Estimated by a model fitted to DFT

At the surrogate r²SCAN+rVV10 level, Fm-3m ZrC(100) on Pcca BiGaO3(100) (remark: this method failed a lab check: work of separation) shows a work of separation of 1.5 J/m².